Estimates, from a fitted model

ML-estimated linear thermal expansion coefficient [ppm/K]:
RbCr(GeO3)2 9.0
Sc3Si2 11.4
phosphorus pentachloride 33.6
AgCr(SiO3)2 6.8
Y1.8Bi0.2Si2O7 4.1
PSe0.25S0.75 23.6
Pb0.9Cd0.1Te 20.6
Hf2InO 10.2
Ti6Sb5 12.5
Ga2Fe3Ge3O12 6.0
CaCu3Ge3.37Fe0.63O12 8.0
Hf2CN 6.7
Al0.8Sc0.2K0.87O0.1 30.2
P2_12_12_1 GaBH10N2 31.1
TiFeSb 11.6
LiDyS2 16.8
In6As 21.3
Pnma Al1.977Fe0.028Si0.995O4.85S0.15 5.4
SeF4 35.9
ScIn4Cu3B5O18 7.1
Nb2CSe 8.8
Ni0.73Ir0.27 10.5
Ge3O4 12.5
NaMnSe2O6 20.5